Estimates, from a fitted model

As0.8Fe0.2 (room temperature) — ML-estimated elastic stiffness constant C12: 39.4 GPa